According to ML-r2SCAN+rVV10 with HSE06 band edges, a hexagonal Nb₄AlC₃(0001) contact to α-B₆O(01-12) (remark: this method failed a lab check) has an n-type SBH of 0.93 eV.

According to ML-r2SCAN+rVV10 with HSE06 band edges, orthorhombic LaFeO₃(100) covered by tetragonal Ga₂AsP(112) [zincblende (110)] has a valence band step from LaFeO₃ to Ga₂AsP of 2.65 eV.

According to ML-HSE06 hybrid DFT, CeCrF₆(110) (Fm-3m) (from the bulk band edges) has a valence band maximum below the vacuum level of 7.27 eV.

At the ML-HSE06 hybrid DFT level, Li4Ni3Mn3Nb2O16 (P1) shows an ion-clamped dielectric constant of 5.07.

At the ML-r2SCAN with hybrid band edges level, amorphous Ba₀.₆Zr₀.₄O₁.₄ in contact with Ge (remark: a learned potential made the glass; this method failed a lab check) shows a conduction-band offset ΔEc (Ba₀.₆Zr₀.₄O₁.₄ relative to Ge) of 2.37 eV.

At the ML-r2SCAN+U level, HoFeIn₂O₆ (P2₁/c) shows an effective mass of a hole (m*h) of 3.9 m₀.

According to ML-HSE06 hybrid DFT, YAgThTe4 (P2/m) has an ion-clamped dielectric constant of 8.1.

According to ML-r2SCAN meta-GGA, (B₂O₃)₀.₁₉(SiO₂)₀.₃₅₇(TiO₂)₀.₂₅(ZrO₂)₀.₂₀₂ glass (remark: a learned potential made the glass) has a static relative permittivity of 8.3.

At the ML-r2SCAN meta-GGA level, non-crystalline Co₇₀Si₇B₇P₁₆ (at.%) (remark: a learned potential made the glass) shows a formation energy E_f of -0.14 eV/atom.

According to ML-r2SCAN+rVV10 with HSE06 band edges, monolayer SnSe on Pd(111) (remark: this method failed a lab check) has an n-type SBH of 0.71 eV.

At the ML-r2SCAN meta-GGA level, Re₂IrIn (Pmm2) shows an elastic shear modulus of 112 GPa.

At the ML-r2SCAN+rVV10 level, the rhombohedral Ga₇Te₁₀(01-12)/cubic antiperovskite Na₃OCl(110) interface (remark: this method failed a lab check) shows a work of interfacial separation of 0.94 J/m^2.

According to ML-r2SCAN meta-GGA, amorphous Zn96Ge4 oxide (remark: a learned potential made the glass) has a static relative permittivity of 12.0.

According to ML-HSE06 hybrid DFT, Sb on Te's site in Ba3TeO6 (R-3) (remark: further charges may be stable) has a (0/1-) acceptor level above the valence band of 0.88 eV.

According to ML-r2SCAN meta-GGA, a neutral vacancy on the Ga sublattice in Ba₆Ti₄Ga₅Ge₅ (P3m1) (gallium chemical potential at its upper limit) has a formation enthalpy of 1.62 eV.

According to ML-HSE06+SOC, the interface of In₀.₃₁₂₅Al₀.₄₃₇₅Ga₀.₂₅N with MgZnO (37.5% Mg), strained to Al₀.₃₁₂₅Ga₀.₆₈₇₅N (0001) (remark: this method failed a lab check) has a conduction band step from In₀.₃₁₂₅Al₀.₄₃₇₅Ga₀.₂₅N to Mg₀.₃₇₅Zn₀.₆₂₅O of 0.57 eV.

At the ML-r2SCAN meta-GGA level, the dilute limit of Al doping in rhodium (Rh) shows a solution energy relative to the elemental solute of -2.01 eV.

At the ML-r2SCAN meta-GGA level, BeY₄Si₃O₁₃ (P6₃) shows a CBM effective mass of 1.84 m₀.

According to an ML model of a dielectric-dependent hybrid+SOC, the interface of La₀.₅Y₀.₅Al₀.₂₅Sc₀.₇₅O₃ with NaTa₀.₅Sb₀.₅O₃, strained to SrTiO₃ (001) (remark: this method failed a lab check) has a conduction band step from La₀.₅Y₀.₅Al₀.₂₅Sc₀.₇₅O₃ to NaTa₀.₅Sb₀.₅O₃ of -1.71 eV.

According to ML-r2SCAN meta-GGA, Rb2SrThO4 (P2/m) has a CBM effective mass of 0.59 m₀.

At the ML-r2SCAN meta-GGA level, CaAu₄Al₂Sn (R-3m) shows a formation enthalpy of -0.44 eV/atom.

At the ML-r2SCAN+rVV10 level, a neutral vacancy on the Sn sublattice in Sc₉Cu₃Sn₄O₄ (Fmm2) (tin chemical potential at its upper limit) shows a formation enthalpy of 2.59 eV.

According to ML-r2SCAN meta-GGA, Sc₆Zn₁₄In₄O₂₉ (P42₁2) has a low-frequency dielectric constant of 13.0.

According to ML-r2SCAN meta-GGA, CaC₇H₂O₆·3H₂O (P1) has a low-frequency dielectric constant of 5.16.